ML-r²SCAN+rVV10 gives molybdenum(110) (Im$\bar{3}$m)/PtCoO$_2$(0001) (R$\bar{3}$m) a contact potential difference Φ(Mo) − Φ(PtCoO$_2$) of -0.55 eV.

ML-r²SCAN+rVV10 gives P-6m2 ZrTe(10-10) on Pnma MoGe2(101) a contact potential difference Φ(ZrTe) − Φ(MoGe$_2$) of -0.13 eV.